Estimates for ideal, clean interfaces

{"formula": "film of cubic Cu₃Au(111) on rhombohedral PtTe(0001)", "xc": "surrogate r2SCAN+rVV10", "interfacial work of separation [J m⁻²]": 1.33}